Estimates, from a fitted model

ML-estimated coefficient of thermal conductivity [W/(m K)]:
Hg₅Ga₂GeTe₉: 0.65
HfLi₂SO₆: 2.84
HoNaBaSe₃: 1.43
Cu₀.₄₀₅Fe₀.₀₄₅Ag₀.₅InTe₂: 1.48
Sc0.95Yb0.05AlO3: 6.7
ZnLaRbTe₃: 0.81
LaCoSO: 2.67
PdNb₂S₆ (space group C2/m): 12.6